## melt-quenched amorphous As10S33Sb8Se49
ML-hybrid DFT (HSE06) results
remark: a learned potential made the glass
predicted gap without tail states: 2.15 eV